Surrogate-model predictions

ML-estimated r2SCAN+rVV10 run on tetragonal AlInP₂(112) [zincblende (110)]/orthorhombic CaNb₂O₄(011) junction finished: work of interfacial separation = 1.42 J m-2
ML-estimated r2SCAN+rVV10 run on cubic trimolybdenum silicide (111)/hexagonal aluminum nitride (0001)A junction (remark: this method failed a lab check: work of separation) finished: work of interfacial separation = 3.4 J m-2